According to ML-r2SCAN+rVV10, RbPrSe2 (R-3m) has a mean electron effective mass of 0.53 electron masses.

At the ML-r2SCAN+rVV10 level, HgWMoSe4 (P21/m) shows a mean electron effective mass of 0.69 electron masses.

At the ML-r2SCAN meta-GGA level, the (10-10) surface of MnAl12Ga4Ir (P-3m1) shows a work function of 4.21 eV.

According to ML-r2SCAN meta-GGA, amorphous Pb27Sb57P16 (at.%) (remark: a learned potential made the glass) has a static dielectric constant of 38.3.

According to ML-HSE06+D3, K3CuS2 (Pm) has an estimated band gap of 3.11 eV.

According to ML-r2SCAN meta-GGA, a neutral missing manganese atom in MnAl (P4/mmm) (in the manganese-rich limit) has a formation energy of 1.61 eV.

At the ML-r2SCAN+rVV10 with HSE06 band edges level, tin on the silicon site in GeSiS3 (P21/c) (in the growth environment that most promotes this defect) (remark: further charges may be stable) shows a formation energy with Fermi level in mid gap of 0.55 eV.

At the ML-HSE06 hybrid DFT level, Sc5Co2Au3Al3Bi2 (Imm2) shows an estimated band gap of 0.00 eV.

According to ML-r2SCAN+rVV10, NbSeF2 (P4/nmm) has a shear modulus of 30.8 GPa.

According to ML-r2SCAN meta-GGA, AuRh/amorphous HfSiO4 (remark: a learned potential made the glass) has a unrelaxed work of separation of 0.37 J/m².

At the ML-r2SCAN meta-GGA level, Ca3LaSn6Pt11 (P21/c) shows a bulk modulus of 117 GPa.

According to ML-r2SCANh, C4H9Br2NO2 (P212121) has an electronic permittivity of 2.58.